Pb2NiGeO6 (P21) was studied in ML-HSE06, where its predicted energy band gap equals 1.35 eV.

Within ML-HSE06, Ga2MoO6 (I4/mcm, #140) is found to have a static dielectric constant ε_0 of 30.7.

Within ML-r²SCAN with hybrid band edges, Si with an amorphous Nb0.8Ti0.2O1.46N0.63 overlayer (remark: a learned potential made the glass; this method failed a lab check) is found to have an electron injection barrier of -0.17 eV.

Within ML-r²SCAN+rVV10, melt-quenched amorphous As0.38S0.34Se0.28 (remark: a learned potential made the glass) is found to have a mass density of 3.68 g/cm3.

Within ML-r²SCAN+rVV10, a Ca3MnTe4(103) slab (I-42m, #121) is found to have an E_surf of 0.50 J/m2.

a ZrRuIn5(114) slab (P4/mmm, #123) was studied in ML-r²SCAN, where its E_surf equals 0.95 J/m2.

Within ML-r²SCAN+rVV10, the ZnGa2S4 homobilayer (parent space group 160) (remark: this method failed a lab check) is found to have a work of adhesion (W_ad) of 0.383 J/m2.

La3Ag4Bi2 (C2/m, #12) was studied in ML-r²SCAN, where its shear modulus G equals 27.6 GPa.

Within ML-r²SCAN+rVV10, Sc(0001) on BaF2(110) (fluorite structure) (remark: this method failed a lab check) is found to have a separation work of 0.82 J/m2.

Within ML-r²SCAN with HSE06 band edges, the Re–Si (110) interface, with Te segregation (remark: this method failed a lab check) is found to have an E_c − E_F at the interface of 0.26 eV.

Sr3ZrSi2O9 (P2_1/c, #14) was studied in ML-HSE06, where its predicted energy band gap equals 6.27 eV.

Within ML-HSE06, RbSAuSe2 (Cmme, #67) is found to have a predicted energy band gap of 1.85 eV.